Estimated by a model fitted to DFT

At the estimated HSE level, Li_i-C_i in GaN (gallium nitride) shows a binding energy (positive if they attract) (C_i(+2) + Li_i(+1) → C_i–Li_i(+3)) of -0.61 eV.